Estimated by a model fitted to DFT

Task: estimate the ML-estimated r²SCAN+rVV10 result for C15 HfMo₂(111) grown on zircon-type TaBO₄(110) (remark: this method failed a lab check: work of separation).
Answer: W_sep 3.11 J m-2

Task: estimate the ML-estimated r²SCAN+rVV10 result for tetragonal YB₄(100) grown on trigonal Ta₂C(0001).
Answer: W_sep 3.12 J m-2

Task: estimate the ML-estimated r²SCAN+rVV10 result for hexagonal Ta₂GaC(0001) grown on monoclinic Pd₇Se₂(101̄).
Answer: W_sep 4.66 J m-2

Q: What does ML-estimated r²SCAN+rVV10 give for cubic TmMg(110) grown on tetragonal Mo₂B(001)?
A: The W_sep is 3.48 J m-2.

Q: What does ML-estimated r²SCAN+rVV10 give for orthorhombic AlInN₂(110) [wurtzite (10-10)] grown on rhombohedral MoS₂(0001)?
A: The W_sep is 0.66 J m-2.

Task: estimate the ML-estimated r²SCAN+rVV10 result for orthorhombic Pd₂B(110) grown on β-W(111).
Answer: W_sep 4.32 J m-2

Q: What does ML-estimated r²SCAN+rVV10 give for tetragonal Sr₂TiO₄(001) grown on rhombohedral CdCl₂(0001)?
A: The W_sep is 0.28 J m-2.

Task: estimate the ML-estimated r²SCAN+rVV10 result for P-3m1 BaMg2P2(10-11) on P-3m1 SrMg2N2(10-11).
Answer: W_sep 0.93 J m-2

Q: What does ML-estimated r²SCAN+rVV10 give for orthorhombic MgTe₂O₅(110) grown on cubic BaSnO₃(110)?
A: The W_sep is 1.26 J m-2.

Task: estimate the ML-estimated r²SCAN+rVV10 result for cubic ZrN(100) grown on tetragonal SrGa₄(101).
Answer: W_sep 1.5 J m-2

Task: estimate the ML-estimated r²SCAN+rVV10 result for delafossite PtCoO₂(0001) grown on TaN(101̄0) [P6̄2m].
Answer: W_sep 5.87 J m-2

Q: What does ML-estimated r²SCAN+rVV10 give for tetragonal YSi₂(001) grown on PbFCl-type LaSF(001) (remark: this method failed a lab check: work of separation)?
A: The W_sep is 1.05 J m-2.

Q: What does ML-estimated r²SCAN+rVV10 give for antiperovskite Ti₃InN(111) grown on tetragonal Nb₅Si₃(101)?
A: The W_sep is 3.9 J m-2.

Q: What does ML-estimated r²SCAN+rVV10 give for Ba(110) deposited on La₂O₃(0001) (remark: this method failed a lab check: a work of adhesion's change between two substrates)?
A: The W_sep is 0.77 J m-2.

Q: What does ML-estimated r²SCAN+rVV10 give for P-31m Ta2N(0001) on R-3m Pt2Te3(0001)?
A: The W_sep is 2.22 J m-2.

Q: What does ML-estimated r²SCAN+rVV10 give for Pm-3m RuAl(110) on P41212 SiO2(001) (remark: this method failed a lab check: work of separation)?
A: The W_sep is 1.78 J m-2.

Task: estimate the ML-estimated r²SCAN+rVV10 result for Fm-3m Rh(100) on Pm-3m TbMg(111).
Answer: W_sep 4.3 J m-2

Task: estimate the ML-estimated r²SCAN+rVV10 result for rock-salt TbAs(100) grown on rhombohedral Y₂C(0001).
Answer: W_sep 1.93 J m-2

Task: estimate the ML-estimated r²SCAN+rVV10 result for B2 HoRh(100) grown on tetragonal BaAl₂Te₄(100) (remark: this method failed a lab check: work of separation).
Answer: W_sep 1.81 J m-2

Q: What does ML-estimated r²SCAN+rVV10 give for CsCl-type YbPd(111) grown on rhombohedral Al₂O₃(0001) (remark: this method failed a lab check: work of separation)?
A: The W_sep is 2.54 J m-2.

Task: estimate the ML-estimated r²SCAN+rVV10 result for β-Mo₂N(001) grown on tetragonal Mo₃B₂(100).
Answer: W_sep 5.15 J m-2

Q: What does ML-estimated r²SCAN+rVV10 give for hexagonal Na₃Sb(0001) grown on monoclinic ZnSiO₃(100)?
A: The W_sep is 1.69 J m-2.

Task: estimate the ML-estimated r²SCAN+rVV10 result for hexagonal WB₂(0001) grown on cubic ZrMo₂(111).
Answer: W_sep 6.44 J m-2

Task: estimate the ML-estimated r²SCAN+rVV10 result for Rh(001) on Sr2TiO4(001) (K2NiF4 structure) (remark: this method failed a lab check: a work of adhesion's change between two substrates).
Answer: W_sep 1.26 J m-2

Task: estimate the ML-estimated r²SCAN+rVV10 result for Fm-3m LiBr(100) on I41/amd SrCu2O2(101).
Answer: W_sep 0.53 J m-2

Q: What does ML-estimated r²SCAN+rVV10 give for B2 TiTc(100) grown on cubic NaCl(100) (remark: this method failed a lab check: work of separation)?
A: The W_sep is 0.46 J m-2.

Q: What does ML-estimated r²SCAN+rVV10 give for Pm-3m RuAl(100) on P63/mmc Tm(0001)?
A: The W_sep is 5.06 J m-2.

Q: What does ML-estimated r²SCAN+rVV10 give for I4/mmm TaNi2(110) on Fm-3m Cu(110)?
A: The W_sep is 3.67 J m-2.

Task: estimate the ML-estimated r²SCAN+rVV10 result for fcc Al(111) grown on Chevrel-phase Mo₃Te₄(101̄1).
Answer: W_sep 0.95 J m-2

Q: What does ML-estimated r²SCAN+rVV10 give for hexagonal Ta₂GaC(0001) grown on tetragonal InBi(102)?
A: The W_sep is 2.33 J m-2.

Q: What does ML-estimated r²SCAN+rVV10 give for cubic Cs₂SnCl₆(111) grown on trigonal CaMg₂N₂(0001)?
A: The W_sep is 0.55 J m-2.

Q: What does ML-estimated r²SCAN+rVV10 give for rhombohedral CsICl₂(011̄2) grown on TiO₂(101) [P4₂/mnm]?
A: The W_sep is 0.35 J m-2.